Properties predicted by machine learning (not simulated directly):

Crystal & Space group & Method & Result \\
\hline
RbCu3S2 & P-3m1 & ML-r2SCAN meta-GGA & electronic permittivity 4.9 \\
C12H12ClNO5 & P21 & ML-r2SCAN and r2SCAN+rVV10 & electronic permittivity 2.8 \\
CsFeSe2 & C2221 & ML-r2SCAN+rVV10 and HSE06 & electronic permittivity 5.2 \\
Mg$_2$Zn$_3$TeS$_4$ & P1 & ML-HSEsol & electronic permittivity 5.0 \\
CaThTaIn3O9 & P1 & ML-HSE06 hybrid DFT & electronic permittivity 4.8 \\
KBaMg3As3 & P4/nmm & ML-r2SCAN and r2SCAN+rVV10 & electronic permittivity 7.1 \\
SrCl$_2$ (strontium chloride) & Pbca & ML-r2SCAN meta-GGA & electronic permittivity by r2SCAN 2.9 \\
CsScO$_2$ & R$\bar{3}$m & ML-HSE06 hybrid DFT & electronic permittivity 3.9 \\
SrAl$_2$TiN$_4$ & P3$_1$21 & ML-r2SCAN meta-GGA & electronic permittivity 5.4 \\
Ag$_2$TaSbO$_6$ & Pmn2$_1$ & ML-r2SCAN meta-GGA & electronic permittivity by r2SCAN 5.1 \\
CeAsO$_3$ & P2$_1$/m & ML-HSE06 hybrid DFT & electronic permittivity 4.2 \\
BaHBr & P4/nmm & ML-r2SCAN meta-GGA & electronic permittivity 3.6 \\